Estimated by a model fitted to DFT

Compound	Symmetry	System	Functional	Result
4H-SiC	-	nearest-neighbour configuration of Ti occupying one C site and Mg substituting for Si	ML-estimated HSE06	fixed-charge binding energy (q = +1) 2.36 eV
bixbyite Y2O3	-	1NN complex of one Ge atom in place of a host Y atom with the S_O substitutional defect	estimated HSE06	binding energy (positive if they attract) (Ge_Y(-1) + S_O(0) → Ge_Y–S_O(-1)) 1.12 eV
2H-MoS2	P63/mmc	Be on the Mo site next to Ga in place of one Mo atom	estimated HSE06	binding energy in the neutral charge state 0.82 eV
beta-Ga2O3	C2/m	Li on Ga's site next to interstitial Fe	surrogate HSE06	binding energy evaluated at the conduction band's bottom 1.13 eV
beta-Si3N4	P63/m	P on Si's site next to S on N's site	ML-estimated HSE06	binding energy (positive if they attract) (P_Si(-1) + S_N(+1) → P_Si–S_N(0)) 2.34 eV
alpha-Al2O3	R-3c	first-neighbour pair formed by interstitial Cr and a single Al vacancy	ML-predicted HSE06	charge-conserving binding energy for v_Al(-2) + Cr_i(+3) → v_Al–Cr_i(+1) 4.9 eV
rutile GeO2	-	complex of a Ca atom occupying a Ge site and interstitial Ni	surrogate HSE06	complex binding energy for total charge 0 2.29 eV
polar orthorhombic HfO2	Pca21	extra N atom between lattice sites adjacent to La occupying one Hf site	ML-predicted HSE06	binding energy (positive if they attract) (La_Hf(-1) + N_i(+1) → La_Hf–N_i(0)) 0.56 eV